Estimates for ideal, clean interfaces

[estimated r²SCAN+rVV10] MgPd(100) [Pm3̄m] deposited on Pt(110) [Fm3̄m]: work of separation = 4.09 J m⁻²